Estimates for ideal, clean interfaces

surrogate r²SCAN+rVV10 run on F-43m AlSb(110) on top of P2₁/m Bi₂In₄S₉(001) finished: work of separation (WoS) = 0.76 J/m^2
surrogate r²SCAN+rVV10 run on F-43m SiC(100) on Ibam SiSe2(010) finished: work of separation (WoS) = 2.95 J/m^2
surrogate r²SCAN+rVV10 run on Im-3m Fe(111) on R-3m PtTe(0001) finished: work of separation (WoS) = 2.56 J/m^2
surrogate r²SCAN+rVV10 run on Pm-3m ThRh3(111) on I41/amd Mo2N(001) finished: work of separation (WoS) = 3.4 J/m^2